# Surrogate-model predictions

When a (11-1) slab of monoclinic Tb4Fe3B6 (C2/m, No. 12) is calculated with ML-r²SCAN, the WF is 2.99 eV.

When monoclinic Er2PtSe4 (P2_1/c, No. 14) is calculated with ML-r²SCAN+rVV10 (remark: 4f levels left out), the predicted VBM–CBM gap is 1.02 eV.

When the (100) surface of Cu2Ta4O11 (C2221) (from the bulk band edges) is calculated with ML-r²SCAN, the ionization potential is 6.18 eV.

When Cr2O2(TeO3) (P-1) is calculated with ML-HSE06, the predicted VBM–CBM gap is 2.64 eV.